Output of a DFT surrogate for real and hypothetical materials (not simulated directly):

With ML-r2SCAN+rVV10, we obtain for HfAgCsSe3 (space group P21/m, No. 11) a hole mass of 0.77 m_e. Calculations on a (11-20)-oriented surface of Mg4K3Ge2 (space group P-3m1, No. 164) with ML-RPBE yield a *CO adsorption energy ΔE from RPBE of -0.48 eV. Calculations on RuGa10Lu6Tm3 (space group P4/nmm, No. 129) with ML-r²SCAN yield a bulk modulus B of 80 GPa. Calculations on La in Ag at 550 K with ML-r²SCAN yield a free energy of solute segregation to grain boundaries of -0.94 eV. With ML-r2SCAN, quasi-harmonic to first order, we obtain for Zr2Nd2Ac3BO13 (space group P1, No. 1) an average linear CTE at 300 K (r2SCAN) of 8.9 ppm/K. Calculations on amorphous La–Al–O–N (23.9 at.% La, 19.5 at.% Al, 39.6 at.% O and 17 at.% N) with ML-r2SCAN+rVV10 (remark: a learned potential made the glass) yield a density ρ of 5.19 g/cm^3. With ML-r2SCAN+rVV10, we obtain for amorphous Ga17Ge14Te55Se14 (remark: a learned potential made the glass) a density ρ of 5.25 g/cm^3. Calculations on Cr3GaMn2S8 (space group R-3m, No. 166) with ML-HSE06 yield an optical dielectric constant of 7.20. Calculations on a (101)-oriented surface of Zn4Pd4Ca3 (space group Immm, No. 71) with an ML model of the study of adsorption in HSE06 (starting from r2SCAN+rVV10's structures) yield a HSE06 adsorption energy of CO of -0.91 eV. Calculations on Ti4Cd6Sn3Ge3Ru6O38 (space group P-1, No. 2) with ML-r²SCAN (remark: without LO-TO splitting) yield an ω_max(Γ) of 792 cm⁻¹. Calculations on NiAsB2O6 (space group P-1, No. 2) with ML-HSE06 yield a predicted energy gap of 3.14 eV. With ML-r²SCAN, we obtain for Fe3V2Nb (space group P-62m, No. 189) an average linear thermal expansion coefficient at 300 K of 8.4 ppm/K. With ML-RPBE, we obtain for a (110)-oriented surface of AuIrCa4 (space group C2/c, No. 15) a *OH adsorption energy ΔE from RPBE of -1.91 eV. Calculations on a crystalline ZrWN2 gate on amorphous HfSiO4 with ML-r²SCAN (remark: a learned potential made the glass) yield an unrelaxed work of separation of 0.96 J/m^2. With ML-r²SCAN, we obtain for a (211)-oriented surface of Fe5Mo2SiB2 (space group P4/mbm, No. 127) a work function of 4.61 eV. Calculations on the junction between GaAs and Al0.5Ga0.5As0.75Sb0.25 on a (001) Zn0.125Cd0.875Se substrate with ML-HSE06 + SOC (remark: this method failed a lab check) yield a VBO (GaAs relative to Al0.5Ga0.5As0.75Sb0.25) of 0.12 eV. Calculations on an Ir4Si5(100) [P21/m]/Zn2PN3(100) [Cmc21] junction with ML-r2SCAN+rVV10 (remark: this method failed a lab check) yield a work of interfacial separation of 2.36 J/m^2. With ML-r²SCAN, we obtain for Ta4ScYLa3S12 (space group P-3, No. 147) a predicted energy gap of 0.14 eV. Calculations on Cu2Hf (space group C2/m, No. 12) with ML-r²SCAN yield a G of 47.7 GPa. With ML-r2SCAN+rVV10 with HSE06 band edges, we obtain for F incorporated on the S sublattice in ScAgP2S6 (space group P-31c, No. 163) (remark: further charges may be stable) a (−/0) level relative to the valence band maximum of 1.41 eV. With ML-HSE06, we obtain for Bi2PSe3 (space group P-3m1, No. 164) a predicted energy gap of 0.23 eV. Calculations on Tm3SbS2 (space group P-3m1, No. 164) with ML-r²SCAN yield a free-carrier plasma frequency of 4.07 eV. With ML-r2SCAN+rVV10, we obtain for a (110)-oriented surface of C18H12 (space group P21/c, No. 14) a surface energy per unit area of 0.13 J/m^2. With ML-r2SCAN+U, we obtain for MgZn15V16O48 (space group P1) (at 300 K) an isotope-pure lattice thermal conductivity (LTC) of 3.5 W/mK. Calculations on yttrium monocarbide (space group Cmcm, No. 63) with ML-r²SCAN yield an average linear thermal expansion coefficient at 300 K of 7.6 ppm/K. Calculations on C4H8BTlO4 (space group C2/c, No. 15) with ML-HSE06 yield an optical dielectric constant of 2.66. Calculations on N on O's site in MgCa2O3 (space group Imm2) with ML-r2SCAN with HSE06 band edges (remark: further charges may be stable) yield a (0/+) level relative to the valence band maximum of 1.12 eV. Calculations on Sc4TaMn (space group P-3m1, No. 164) with ML-r2SCAN+rVV10 yield a bulk modulus B of 72 GPa. With ML-r2SCAN+rVV10, we obtain for a HfSiS(001) [P4/nmm]/LaMg(100) [Pm-3m] junction, coincidence cell 2 (remark: this method failed a lab check) a work of interfacial separation of 1.71 J/m^2. With ML-r²SCAN, we obtain for a crystalline Ru3W gate on amorphous HfSiO4 (remark: a learned potential made the glass; this method failed a lab check) an effective work function of the metal on the dielectric of 4.63 eV. Calculations on LaYO3/KTaO3 on SrTiO3(001) with an ML model of a dielectric-dependent hybrid + SOC (remark: this method failed a lab check) yield a VBO (LaYO3 relative to KTaO3) of 0.18 eV. With ML-r2SCANh, we obtain for In2ZnGeN4 (space group Pmn21, No. 31) an optical dielectric constant of 6.04.